Sr3Sn6F20 [P-3c1, no. 165] was studied in ML-DD-r²SCANH with spin-orbit coupling, where its predicted energy gap equals 6.34 eV.
Within ML-DFT-r2SCAN, Ti6CoBi2Pd13 [Cmcm] is found to have an intrinsic resistivity at 300 K of 65 μΩ-cm.
a CuAu (101)/Ca-terminated CaSnO3 (010) (orthorhombic perovskite type) stack was studied in ML-r²SCAN+rVV10 (remark: this method failed a lab check), where its separation work equals 0.90 J/m2.
W on Bi's site in BiOCl [P4/nmm] (in the growth that favours it most) was studied in ML-r²SCAN+rVV10 with HSE06 band edges (remark: further charges may be stable), where its formation energy (EF = Eg/2) equals 1.18 eV.
Within an ML model of a dielectric-dependent hybrid+SOC, the LaScO3–LaAl0.75In0.25O3 heterointerface grown on Na0.5Ag0.5Ta0.5Nb0.5O3(001) (remark: this method failed a lab check) is found to have a valence band offset (LaScO3 relative to LaAl0.75In0.25O3) of 0.11 eV.
monazite-type LaVO4 was studied in ML-r²SCAN and HSE06, where its high-frequency dielectric constant ε∞ equals 3.98.
the La0.5Bi0.5ScO3–LaScO3 heterointerface grown on BaSn0.5Ti0.5O3(001) was studied in an ML model of a dielectric-dependent hybrid+SOC (remark: this method failed a lab check), where its valence band offset (La0.5Bi0.5ScO3 relative to LaScO3) equals 0.74 eV.
Within ML-r²SCAN+rVV10, B16H14O10 [P-1] is found to have a hole effective mass of 6.5 m0.
Within ML-DFT-r2SCAN, Cu2HgNiSe4 [I-42m, no. 121] (remark: without LO-TO splitting) is found to have a top zone-centre optical mode of 242 cm^-1.
A (0001) slab of Ba2NBr [P63/mmc, no. 194] was studied in ML-DFT-r2SCAN, where its E_surf equals 0.46 J/m2.
Sc5Si3 [P63/mcm, no. 193] was studied in ML-DFT-r2SCAN, where its plasma frequency ωp equals 1.79 eV.
Within ML-r²SCAN+U, Sr2Co2AlF11 [P32, no. 145] is found to have an average electron effective mass of 45 m0.